Approximate values: calculated results with some random noise added.

Method: approximate HSE06 + SOC; property: valence band offset ΔE_v (positive if lower in GaAs0.625P0.375); structure: the Ga0.875Al0.125As/GaP0.375As0.625 interface (substrate: Al0.125Ga0.875As(001)); value: -0.01 eV.
Approximate r²SCAN | Sc in place of Al or Ga at the interface of Al0.5Ga0.5As on GaAs(001) (1.56×10¹⁴ per cm²) | energy to transfer the dopant from the GaAs interior to the interface | about -0.10 eV
We consider Pt migration by the interstitial mechanism in Ga2O3 (C2/m, β-phase, charge 0), for which the approximate r²SCAN upper bound for the barrier height of long-range 3-D migration is about 2.93 eV.
Based on approximate r²SCAN, the E_m in the (0 0 1) plane for lanthanum diffusing interstitially in ordered zinc-blende GaInAs2 (q=+3) is estimated at about 1.0 eV.
Next is Ge_Zr–O_i in monoclinic ZrO2 (P21/c, no. 14), where approximate PBE0 puts the (2−/0) level relative to the valence band maximum at about 3.18 eV.
We consider substitutional Al on Ge or Si sites at the Ge/Si(111) interface (1.95×10¹⁴ per cm²), for which the approximate HSE06 E(impurity at interface) − E(impurity in bulk Ge) is about 0.1 eV.
Within the approximate HSE06 approximation, the E_mig along [0 1 0] for arsenic diffusing interstitially in α-quartz GeO2 (q=+3) takes the value 0.71 eV.
Approximate r²SCAN (VASP, relaxed) puts the ΔE_seg (bulk reference) for Ga for Si in the film (site 8, with 7 Ti and 2 Si as neighbours) at a contact of amorphous Ti0.50Si0.50 on Si, sample 15 at about -0.17 eV.
Result for Au(111) on a LiYF4(112) substrate, approximate r²SCAN+rVV10 with HSE06 band edges level, n-type SBH: 5.15 eV.
Q: What is the approximate HSE06 + SOC shift in the Schottky barrier for electrons for aluminum replacing silicon at site 1 (surrounded by 1 Ge and 3 Si) in atomic layer 4 of sample 3 of an amorphous Ti0.50(Si,Ge)0.50 contact on Si0.5Ge0.5? A: 0.45 eV.
